cubic Ni<sub>2</sub>O in No. 224 was studied in ML-r2SCAN (remark: without LO-TO splitting), where its ω<sub>max</sub>(Γ) equals 610 cm-1.

tetragonal BiAgAl<sub>12</sub>TiY in No. 119 was studied in ML-r2SCAN (remark: without LO-TO splitting), where its ω<sub>max</sub>(Γ) equals 380 cm-1.

Within ML-r²SCAN+U, triclinic Fe<sub>3</sub>Na<sub>2</sub>O<sub>6</sub> in No. 2 (remark: without LO-TO splitting) is found to have an ω<sub>max</sub>(Γ) of 619 cm-1.

monoclinic C<sub>4</sub>H<sub>7</sub>O<sub>2</sub>N in No. 4 was studied in ML-r2SCAN (remark: without LO-TO splitting), where its ω<sub>max</sub>(Γ) equals 3307 cm-1.

Within ML-HSE06, CsAsP2O8 in #147 (remark: without LO-TO splitting) is found to have an ω<sub>max</sub>(Γ) of 1272 cm-1.

Within ML-r2SCAN, orthorhombic Mg<sub>2</sub>PbO<sub>4</sub> in No. 55 (remark: without LO-TO splitting) is found to have an ω<sub>max</sub>(Γ) of 616 cm-1.

BiScO3 in P21/m was studied in ML-r²SCAN+rVV10 (remark: without LO-TO splitting), where its ω<sub>max</sub>(Γ) equals 654 cm-1.

Within ML-r²SCAN+U, LaBiOS2 in P21/m (remark: without LO-TO splitting) is found to have an ω<sub>max</sub>(Γ) of 483 cm-1.

Within ML-r2SCAN, triclinic La<sub>4</sub>GeSe<sub>3</sub> in No. 1 (remark: without LO-TO splitting) is found to have an ω<sub>max</sub>(Γ) of 179 cm-1.

Within ML-r²SCAN+rVV10, CuPSe3 in P42/mnm (remark: without LO-TO splitting) is found to have an ω<sub>max</sub>(Γ) of 455 cm-1.

Within ML-r²SCAN+rVV10, SrIn2O4 in Pnma (remark: without LO-TO splitting) is found to have an ω<sub>max</sub>(Γ) of 614 cm-1.

hexagonal BiNa<sub>2</sub>Rb<sub>4</sub>Sb in No. 187 was studied in ML-r²SCAN+rVV10 (remark: without LO-TO splitting), where its ω<sub>max</sub>(Γ) equals 159 cm-1.

orthorhombic C<sub>7</sub>H<sub>14</sub>Br<sub>2</sub>O<sub>3</sub> in No. 31 was studied in ML-r2SCAN (remark: without LO-TO splitting), where its ω<sub>max</sub>(Γ) equals 3206 cm-1.

Within ML-r2SCAN, SrCa2C3O9 in P-43m (remark: without LO-TO splitting) is found to have an ω<sub>max</sub>(Γ) of 1499 cm-1.

CaScAsF2 in P3m1 was studied in ML-r2SCAN (remark: without LO-TO splitting), where its ω<sub>max</sub>(Γ) equals 359 cm-1.

CsRu2Xe5F22 in Fmmm was studied in ML-r2SCAN (remark: without LO-TO splitting), where its ω<sub>max</sub>(Γ) equals 668 cm-1.

Within ML-HSE06, monoclinic HfMgNd<sub>2</sub>O<sub>6</sub> in No. 14 (remark: without LO-TO splitting) is found to have an ω<sub>max</sub>(Γ) of 692 cm-1.

triclinic V<sub>6</sub>Fe<sub>4</sub>Mg<sub>3</sub>O<sub>24</sub> in No. 1 was studied in ML-r²SCAN+rVV10 (remark: without LO-TO splitting), where its ω<sub>max</sub>(Γ) equals 971 cm-1.

Tl3SeBr7 in P3m1 was studied in ML-r²SCAN+rVV10 (remark: without LO-TO splitting), where its ω<sub>max</sub>(Γ) equals 209 cm-1.

tetragonal AlPt<sub>2</sub> in No. 139 was studied in ML-r2SCAN (remark: without LO-TO splitting), where its ω<sub>max</sub>(Γ) equals 310 cm-1.

Within ML-r2SCAN, Be3Si5At2O18 in P21/c (remark: without LO-TO splitting) is found to have an ω<sub>max</sub>(Γ) of 1220 cm-1.

triclinic Bi<sub>8</sub>Se<sub>3</sub>S<sub>9</sub> in No. 2 was studied in ML-r²SCAN+rVV10 (remark: without LO-TO splitting), where its ω<sub>max</sub>(Γ) equals 285 cm-1.

Within ML-r²SCAN0, Tl4Ni3O9 in Pnma (remark: without LO-TO splitting) is found to have an ω<sub>max</sub>(Γ) of 592 cm-1.

Within ML-r2SCAN, HfTl6Sn2F18 in P21/c (remark: without LO-TO splitting) is found to have an ω<sub>max</sub>(Γ) of 596 cm-1.